Machine-learned estimates follow: all values approximate what the named method would give, and none is a calculation or measurement. Some random noise has been added.

At the ML-HSE06 level, the full dissociation energy (cost of separating the cluster into a vacancy and individual dopants, all neutral) for a single SeMg2V defect in Si is 6.3 eV.
If you need the dopant segregation energy (best interface site relative to the semiconductor interior, negative if the interface is preferred) for substitutional carbon at the boundary between Si (111) and a film of Hf5Ge3 (remark: an idealized interface), ML-r²SCAN gives about -2.2 eV.
In the ML-r²SCAN+rVV10 description of the Cr (110)/Ti-terminated Mn5Si3-structured Ti5Si3 (0001) interface with 10.5 atoms of silicon per square nanometre (remark: this method has passed no lab check, and failed one on pairs that react), the relaxed separation work is 3.3 J/m2.
In the case of a H–Pt defect pair (H$_{\mathrm{Ge}}$–Pt$_{\mathrm{Si}}$) in zincblende Si$_{0.5}$Ge$_{0.5}$ (ordered alloy), the binding energy (positive if they attract) (between neutral defects) from ML-HSE06 is about 2.5 eV.
We consider Nb (110) on wurtzite-structured GaN (10-10) with magnesium at 0.83 monolayer coverage between them (remark: not checked against measurements), for which the ML-r²SCAN interfacial work of separation is 2.18 J/m2.
